Values estimated by a neural network for real and hypothetical materials

We ran ML-DD-r2SCANH with spin-orbit coupling on Ba2HCl2F [R-3] and found that its predicted energy band gap is 6.93 eV.
We ran ML-HSE06 hybrid DFT on RbSc₂Tl₆Sn₂Cl₁₇ [C2/m] and found that its predicted energy band gap is 3.66 eV.
When LiMgGdTeO₆ [R3] is calculated with ML-HSE06 hybrid DFT, the predicted energy band gap is 5.20 eV.
We ran ML-HSE06+D3 on InAs₅Se₆S₃ [I4₁/amd] and found that its predicted energy band gap is 1.11 eV.
We ran ML-HSE06 hybrid DFT on BaSr3Te2Se2 [Pmmn] and found that its predicted energy band gap is 2.46 eV.
We ran ML-HSE06 hybrid DFT on K₂AlTe₃O₁₂ [R3̄m] and found that its predicted energy band gap is 0.00 eV.
We ran ML-HSE06 hybrid DFT on Cs₂Zn₄SnGe₃Se₁₃ [I4̄2m] and found that its predicted energy band gap is 2.34 eV.
We ran ML-HSE06 hybrid DFT on La₃CoGaS₇ [P6₃] and found that its predicted energy band gap is 2.45 eV.